Rough figures, taken from calculations and perturbed at random.

In approximate r2SCAN, the binding energy Eb (positive = bound) for Sc(Hf) (q = -1) + Si(Hf) (q = 0) -> (Sc(Hf)-Si(Hf)) (q = -1) associated with the scandium–silicon complex (Sc(Hf)–Si(Hf)) in monoclinic HfO2 (#14) is about 0.24 eV.
The (1+/0) charge transition level below the CBM that approximate HSE06 assigns to Hf on Zr's site next to Mg on Zr's site in monoclinic ZrO2 (P21/c) (remark: the host may rearrange around Hf_Zr–Mg_Zr(+1)) is 4.79 eV.
We report the approximate HSE06 E_mig within the (1 0 0) plane for S(i) migration in monoclinic O2Zr (charge state +2) as 2.0 eV.
The approximate r2SCAN (Ansatz, relaxing) data give the ΔE_seg per defect for the B-decorated Σ3(111) boundary in W (interstitial position 1, 2× supercell) as -3.21 eV.
Method: approximate r2SCAN; property: E_seg (from bulk Si); structure: Li_i at the Si0.5Ge0.5/Si(111) heterointerface (1.95×10¹⁴ atoms/cm²) (remark: the alloy is an ordered stand-in); value: about 0.0 eV.
Our approximate r2SCAN+rVV10 with HSE06 band edges estimate of the φBn for Cd (0001) deposited on lithiophosphate-type Li3PO4 (010) is 4.28 eV.
For a system consisting of the In0.25Ga0.75As0.0625P0.9375/AlAsP (P fraction 0.6875) heterojunction on GaP(001), the approximate HSE06 + spin-orbit coupling valence-band offset (first layer minus the second layer) is 0.4 eV.
For a system consisting of Pd3Sn on InGaAs2(001) (remark: this method failed its lab check), the approximate r2SCAN with HSE06 band edges φBp is about 0.21 eV.
Entry for a hafnium vacancy (V(Hf)) in zircon-type HfO4Si: approximate PBE0 metastable (0/1-) charge transition level above the VBM = 2.5 eV.
This section concerns a (20-21) grain boundary in Ru with O in hole 1 and O in hole 3, whose ΔE_seg per defect in approximate r2SCAN (Ansatz, on a learned potential's structure, coarse mesh) is -0.9 eV.
Approximate HSE06 predicts the binding energy Eb (positive = bound) for neutral defects for As on N's site next to C on N's site in wurtzite GaN (P63mc) to be 0.9 eV.
The electron injection barrier shift that approximate r2SCAN (VASP, unrelaxed, k points: 4) assigns to a-Ti0.50Ge0.50/Ge interface model 2 with As_Ge in plane 3 (site 1, 4 Ge in the first shell) is about -0.4 eV.
If approximate r2SCAN+rVV10 with HSE06 band edges is used for the cubic Si (110)/cubic La2Hf2O7 (110) interface, the resulting conduction-band offset (film minus the substrate) is about -1.5 eV.
The predicted energy of the lowest-lying structure found with net charge -1 and pair distance 3.38 Å, referenced to the closest pair for the carbon–germanium complex (C(N)–Ge(Si)) in beta-N4Si3, using approximate r2SCAN, is about 0.2 eV.
The (1+/0) charge transition level above the VBM for the boron–phosphorus complex (B(C)–P(C)) in 4H-CSi (#186), according to approximate r2SCAN, is 0.07 eV.
Going by approximate r2SCAN+rVV10 with HSE06 band edges, the valence-band offset (bottom layer minus the top layer) for monolayer SrFI stacked on monolayer MoSi2N4 (remark: this method failed a lab check: barrier for holes) should be 1.8 eV.
Within approximate r2SCAN, the band offset shift (Si0.5Ge0.5 − Ge) for lead replacing germanium or silicon at the interface of Si0.5Ge0.5 grown on (001)-oriented germanium (0.78×10¹⁴ atoms/cm²) (remark: the alloy is an ordered stand-in) comes to about 0.0 eV.
Approximate r2SCAN+rVV10 with HSE06 band edges puts the valence-band offset (film minus the substrate) for P42/nmc ZrO2(001) on P21/c TaON(100) at about -1.2 eV.
